Machine-learning estimates, not calculations

[estimated r²SCAN+rVV10] Immm Ti3B4(001) on Pm-3m NiAl(110): work of separation = 3.18 J/m²
[estimated r²SCAN+rVV10] tetragonal NbRu(101) on a hexagonal LaZn5(11-21) substrate: work of separation = 3.22 J/m²